Estimates for ideal, clean interfaces

When P6/mmm HfB2(11-20) on Ama2 Sr2SnS4(100) is calculated with estimated r2SCAN+rVV10 (remark: this method failed a lab check: work of separation), the ideal work of separation is 1.26 J/m^2.
When the hexagonal Y₅Ge₃(0001)/hexagonal Os(0001) interface is calculated with estimated r2SCAN+rVV10, the ideal work of separation is 3.32 J/m^2.